Properties predicted by machine learning for materials that may not exist:

1. K2BaUF8 [I-4m2], (001) surface, from the bulk band edges: ML-r²SCAN+U ionization energy 4.25 eV
2. orthorhombic KF·2H2O [Pmc21], (110) surface plane, from the bulk band edges: ML-r²SCAN+rVV10 ionization energy 6.63 eV
3. CrVO4 [Cmcm], (201) surface, from the bulk band edges: ML-r²SCAN+U ionization energy 7.44 eV
4. Rb4Ca3F10 [I4/mmm], (100) surface, from the bulk band edges: ML-r2SCAN ionization energy 7.10 eV
5. monoclinic Sb2O5 [C2/m], (100) surface plane, from the bulk band edges: ML-HSE06 ionization energy 9.24 eV
6. monoclinic Ba2Ho(BO3)2Cl [P21/m], (11-1) surface plane, from the bulk band edges: ML-HSE06 (remark: 4f levels left out) ionization energy 6.42 eV
7. tetragonal AcTeCl [P4/nmm], (001) surface plane, from the bulk band edges: ML-HSE06 ionization energy 6.07 eV
8. tetragonal Be2PCl [I-42d], (103) surface plane, from the bulk band edges: ML-r²SCAN+rVV10 ionization energy 6.20 eV
9. rhombohedral Li3CdAsSe [R-3m], (11-20) surface plane, from the bulk band edges: ML-r²SCAN+rVV10 ionization energy 4.03 eV
10. monoclinic BaYAlTe4 [P21/m], (101) surface plane, from the bulk band edges: ML-r²SCAN+rVV10 ionization energy 4.90 eV
11. rhombohedral HfCoSb2P2O12 [R3m], (10-14) surface plane, from the bulk band edges: ML-r²SCAN+U ionization energy 6.93 eV
12. monoclinic Gd2GeO5 [C2/c], (10-1) surface plane, from the bulk band edges: ML-r2SCAN ionization energy 7.07 eV
13. hexagonal HfSnF6 [P-6m2], (0001) surface plane, from the bulk band edges: ML-r2SCAN ionization energy 7.15 eV
14. tetragonal Li4ZrTe4 [I-42m], (001) surface plane, from the bulk band edges: ML-r2SCAN ionization energy 6.01 eV
15. rhombohedral Ba3GdScS6 [R-3c], (10-11) surface plane, from the bulk band edges: ML-HSE06 ionization energy 5.68 eV
16. monoclinic SnAl2Si2O8 [C2/c], (11-1) surface plane, from the bulk band edges: ML-HSE06 ionization energy 7.42 eV